Values estimated by a neural network (not simulated directly):

We ran ML-r²SCAN on La2Pd3Al4Sn in P-4m2 and found that its Fermi-level density of states is 0.59 per eV per atom.